# A fitted model's guesses for possibly hypothetical materials (not calculations)

## MgBaSe2 (Pnma, #62)
ML-r²SCAN results
formation energy from the elements: -1.90 eV per atom

## 4H-MnBaO2
ML-r2SCAN+U results
remark: without LO-TO splitting
highest phonon wavenumber at q = 0 (without LO–TO splitting): 584 cm⁻¹

## Zn2V2O7 (P-1), (010) surface, from the bulk band edges
ML-HSE results
ionization potential: 8.36 eV

## amorphous Fe72Al22Nb6
ML-r²SCAN results
remark: a learned potential made the glass
energy of formation: 0.00 eV per atom

## TiPdGe in contact with SiGe(001)
ML-r²SCAN results
interface energy E_int: 0.87 J/m²

## Fd-3m Gd2Ti2O7(100) on I4mm BaSrTi2O6(110) [perovskite (100)]
ML-r2SCAN+rVV10 results
remark: this method failed a lab check
work of separation: 1.91 J/m²

## amorphous Hf92Si8 oxynitride with 50% N
ML-r2SCAN with HSE06's shift results
remark: a learned potential made the glass; this method failed a lab check
estimated optical gap E_opt from Tauc extrapolation: 3.31 eV

## AlCd2AsS2 (Pmn21, #31), calculated at 300 K
ML-r2SCAN+rVV10 results
monoisotopic lattice thermal conductivity: 6.1 W/(m·K)

## Nb2CS2 contact to MoSSe monolayer (Se side down)
ML-r2SCAN+rVV10 results
unrelaxed W_sep: 0.36 J/m²

## Au2PtIrNi6Ho (I212121, #24), (012) surface
ML-r²SCAN results
WF: 4.49 eV

## V3Ir in contact with AlGaAs2(001)
ML-r²SCAN results
interface energy E_int: 1.32 J/m²

## amorphous Ge0.26As0.09Te0.17Se0.48
ML-r2SCAN with HSE06's shift results
remark: a learned potential made the glass; this method failed a lab check
estimated optical gap E_opt from Tauc extrapolation: 1.17 eV

## ZrS2 (P-3m1, #164), substitutional Nb on the Zr site (Nb_Zr), growth conditions most conducive to defect formation
ML-r2SCAN+rVV10 with HSE06 band edges results
remark: further charges may be stable
defect formation enthalpy with the Fermi energy at midgap: 0.52 eV

## AlxGa1−xAs (x = 0.75)/InxAl1−xP (x = 0.75) heterojunction on GaAs(001)
ML-HSE06 + spin-orbit coupling results
remark: this method failed a lab check
valence band discontinuity ΔE_v (positive if higher in the first layer): 0.11 eV

## Ba4RbKSbI7 (Pnma, #62)
ML-r2SCANh results
estimated bandgap: 2.35 eV

## Sb2Se2S bilayer
ML-r2SCAN+rVV10 results
remark: this method failed a lab check
work of separation: 0.297 J/m²

## Bi3Ag3Na4S8 (P-3m1, #164), calculated at 300 K
ML-r²SCAN results
monoisotopic lattice thermal conductivity: 0.80 W/(m·K)

## ZnGeO3 (R3c, #161), substitutional Er on the Zn site (Er_Zn)
ML-r2SCAN with HSE06 band edges results
remark: further charges may be stable; 4f levels left out
transition level ε(0/1+) measured from the VBM: 3.66 eV

## W3Cd on amorphous ZrO2
ML-r²SCAN results
remark: a learned potential made the glass; this method failed a lab check
effective metal work function: 3.98 eV

## bcc Na(100)/cubic ZnS(110) interface
ML-r2SCAN+rVV10 with HSE06 band edges results
remark: this method failed a lab check
barrier height Φ_Bn: 0.94 eV

## amorphous Si63Al20Sc17 oxynitride with 20% N
an ML model of a learned potential results
mass per unit volume: 2.73 g/cm3

## LiNbWO6 (P-421m), (110) surface, from the bulk band edges
ML-HSE results
ionization potential: 8.49 eV

## BiTi2O (Cmcm, #63)
ML-HSE results
estimated bandgap: 0.00 eV

## Cd4Te2SeS (I-42m, #121), calculated at 300 K
ML-r2SCAN+rVV10 results
monoisotopic lattice thermal conductivity: 3.3 W/(m·K)